At the ML-r2SCAN+rVV10 with HSE06 band edges level, monolayer arsenene on CoSi2(111) (remark: this method failed a lab check) shows an n-type Schottky barrier of 0.8 eV.
At the ML-r2SCAN+rVV10 with HSE06 band edges level, monolayer PdSe2 on Cr(110) (remark: this method failed a lab check) shows an n-type Schottky barrier of 1.1 eV.
At the ML-r2SCAN+rVV10 with HSE06 band edges level, monolayer PbI2 in contact with Ag (100) (remark: this method failed a lab check) shows an n-type Schottky barrier of -0.2 eV.
According to ML-r2SCAN+rVV10 with HSE06 band edges, monolayer BiOCl in contact with Re (10-10) (remark: this method failed a lab check) has an n-type Schottky barrier of -0.3 eV.
According to ML-r2SCAN+rVV10 with HSE06 band edges, monolayer α-In2Se3 (octahedral In down) in contact with ZrN (100) (remark: this method failed a lab check) has an n-type Schottky barrier of -0.5 eV.
According to ML-r2SCAN+rVV10 with HSE06 band edges, monolayer PdS2 in contact with Sn (101) (remark: this method failed a lab check) has an n-type Schottky barrier of 0.5 eV.
According to ML-r2SCAN+rVV10 with HSE06 band edges, monolayer InSe in contact with TaN (110) (remark: this method failed a lab check) has an n-type Schottky barrier of 1.0 eV.
At the ML-r2SCAN+rVV10 with HSE06 band edges level, monolayer HfSe2 in contact with TiN (100) (remark: this method failed a lab check) shows an n-type Schottky barrier of 0.1 eV.
According to ML-r2SCAN+rVV10 with HSE06 band edges, monolayer MoSSe (S side down) in contact with Al (100) (remark: this method failed a lab check) has an n-type Schottky barrier of 0.4 eV.
According to ML-r2SCAN+rVV10 with HSE06 band edges, monolayer InSe in contact with Pb (111) (remark: this method failed a lab check) has an n-type Schottky barrier of 0.1 eV.
At the ML-r2SCAN+rVV10 with HSE06 band edges level, monolayer HfS2 in contact with NiSi2 (110) (remark: this method failed a lab check) shows an n-type Schottky barrier of 0.3 eV.
At the ML-r2SCAN+rVV10 with HSE06 band edges level, monolayer MoSi2N4 in contact with Ir (110) (remark: this method failed a lab check) shows an n-type Schottky barrier of 0.3 eV.